Properties predicted by machine learning for possibly hypothetical materials (not calculations)

When tetragonal Y2Ba4CsB8O18Br3 (P4_2nm) is calculated with ML-r²SCAN0, the electronic dielectric constant is 2.8.

We ran ML-r2SCAN on monoclinic Cu2B2TeS3 (C2) and found that its electronic dielectric constant is 9.

When tetragonal ZnAs2 (I4_122) is calculated with ML-r2SCAN, the electronic dielectric constant is 14.

When Hg4RuO6 (R-3c) is calculated with ML-HSE06, the electronic dielectric constant is 6.3.

We ran ML-r2SCAN on NaGaTe2 (Cmc21) and found that its r2SCAN-calculated ε_inf is 6.9.

When Cu2MnF8 (C2/c) is calculated with ML-HSE06, the electronic dielectric constant is 2.8.

When orthorhombic SnCdNa2O4 (Pmn2_1) is calculated with ML-HSE06, the electronic dielectric constant is 3.1.

We ran ML-r²SCAN and HSE06 on orthorhombic Cr3La2O12 (Fddd) and found that its electronic dielectric constant is 3.5.